Estimated by a model fitted to DFT

## diamond cubic silicon, vanadium interstitial adjacent to a Si self-interstitial
ML-predicted HSE06 hybrid DFT results
binding energy (positive if they attract) (Si_i(0) + vanadium_i(+1) → Si_i–vanadium_i(+1)): 2.25 eV

## low quartz (silica), Si-site Zn adjacent to Si-site P
ML-predicted HSE06 hybrid DFT results
binding energy (positive if they attract) (Fermi level at the valence band's top): 0.19 eV

## InGaZnO4 (IGZO) (P2/m, no. 10), In vacancy adjacent to In-site Si, long-range-ordered alloy
ML-HSE06 hybrid DFT results
binding energy (positive if they attract) (Fermi level at mid-gap): 1.53 eV

## corundum (alumina), Cr interstitial adjacent to Al-site Ge
ML-HSE06 hybrid DFT results
binding energy (positive if they attract) (Ge_Al(+1) + Cr_i(+3) → Ge_Al–Cr_i(+4)): -1.39 eV

## zinc-blende ZnSe (F-43m), vacancy of Se next to interstitial Zn
ML-predicted HSE06 hybrid DFT results
binding energy (positive if they attract) (v_Se(0) + Zn_i(+2) → v_Se–Zn_i(+2)): 1.24 eV

## wurtzite zinc oxide (P63mc, no. 186), Zn self-interstitial adjacent to Zn-site Hf
ML-estimated HSE06 hybrid DFT results
binding energy (positive if they attract) (Hf_Zn(+2) + Zn_i(+2) → Hf_Zn–Zn_i(+4)): -1.75 eV

## β-Ga2O3 (C2/m), B on Ga's site next to interstitial O
surrogate HSE06 hybrid DFT results
binding energy (positive if they attract) (B_Ga(+1) + O_i(+1) → B_Ga–O_i(+2)): 0.94 eV

## w-aluminum nitride, Al-site Li adjacent to Al-site C
ML-predicted HSE06 hybrid DFT results
binding energy (positive if they attract) (C_Al(+1) + Li_Al(-1) → C_Al–Li_Al(0)): 1.44 eV

## monoclinic HfO2 (P21/c), Mg on Hf's site next to P on Hf's site
surrogate HSE06 hybrid DFT results
binding energy (positive if they attract) (Fermi level at the host's own trapped hole's level): 0.43 eV

## 4H-SiC (P63mc), Ag on Si's site next to S on C's site
surrogate HSE06 hybrid DFT results
binding energy (positive if they attract) (Fermi level at mid-gap): 2.68 eV

## ordered Hf0.5Zr0.5O2 (Pc, no. 7), Co interstitial adjacent to Zr-site Ca, long-range-ordered alloy
surrogate HSE06 hybrid DFT results
binding energy (positive if they attract) (Ca_Zr(-2) + Co_i(+1) → Ca_Zr–Co_i(-1)): 0.64 eV

## romarchite (tin monoxide), Sn-site P adjacent to O-site N
ML-estimated HSE06 hybrid DFT results
binding energy (positive if they attract) (Fermi level at the conduction band's bottom): 0.42 eV

## wurtzite gallium nitride (P63mc, no. 186), N-site Te adjacent to Ga-site Ca
ML-estimated HSE06 hybrid DFT results
binding energy (positive if they attract) (Fermi level at the valence band's top): 1.74 eV

## 2H-tungsten disulfide, W-site Nb adjacent to W-site Ca
ML-estimated HSE06 hybrid DFT results
binding energy (positive if they attract) (Ca_W(-2) + Nb_W(-1) → Ca_W–Nb_W(-3)): -1.12 eV

## zinc blende Si0.5Ge0.5, Ge vacancy adjacent to Si-site Se, long-range-ordered alloy
ML-HSE06 hybrid DFT results
binding energy (positive if they attract) (Se_Si(+1) + v_Ge(-1) → Se_Si–v_Ge(0)): 2.39 eV

## Si2N2O (Cmc21), S on O's site next to interstitial Li
ML-predicted HSE06 hybrid DFT results
binding energy (positive if they attract) (between neutral defects): 0.63 eV

## zinc blende gallium arsenide (F-43m, no. 216), Ga-site Na adjacent to Ga-site B
ML-HSE06 hybrid DFT results
binding energy (positive if they attract) (between neutral defects): 0.36 eV

## monoclinic zirconia, O-site F adjacent to Zr-site B
ML-estimated HSE06 hybrid DFT results
binding energy (positive if they attract) (B_Zr(0) + F_O(+1) → B_Zr–F_O(+1)): 0.5 eV

## BN (boron nitride) (F-43m, no. 216), B-site Zr adjacent to B-site Si
surrogate HSE06 hybrid DFT results
binding energy (positive if they attract) (Si_B(0) + Zr_B(-1) → Si_B–Zr_B(-1)): 1.62 eV

## bixbyite In2O3 (Ia-3), interstitial Cl next to interstitial vanadium (V, which isn't a vacancy)
ML-estimated HSE06 hybrid DFT results
binding energy (positive if they attract) (between neutral defects): 0.1 eV

## hexagonal lanthanum oxide (P-3m1, no. 164), La-site Y adjacent to La-site Fe
ML-estimated HSE06 hybrid DFT results
binding energy (positive if they attract) (Fermi level at mid-gap): 0.09 eV